NbSeCl3 in P2/c, S on Cl's site
functional: ML-r²SCAN+rVV10 with HSE06 band edges
remark: further charges may be stable
ε(0/-1) − Ev: 0.90 eV

BaCr2Se4 in Pmmn, Ba vacancy
functional: ML-r²SCAN+rVV10 with HSE06 band edges
remark: further charges may be stable
ε(0/-1) − Ev: 0.24 eV

RuTaAs in F-43m, #216, tin dopant on an arsenic site
functional: ML-HSE06
remark: further charges may be stable
ε(0/-1) − Ev: 0.00 eV

Tl2SiSe in I-42d, #122, silicon vacancy defect
functional: ML-DD-RSH-CAM
remark: further charges may be stable
ε(0/-1) − Ev: 0.33 eV